Estimated by a model fitted to DFT

| formula | space group | system | theory | remark | result |
|---|---|---|---|---|---|
| θ-Al2O3 | - | Na_Al substitutional defect paired with N at a site normally held by O at nearest-neighbour distance | estimated HSE06 | shallow levels aren't counted | transition level above valence band (-2/-3) 4.35 eV |
| HfO2 | Pca21 | nearest-neighbour configuration of La on the Hf sublattice and a vacancy left by a missing Hf atom | ML-HSE06 | shallow levels aren't counted | -3/-5 thermodynamic level (from VBM) 2.27 eV |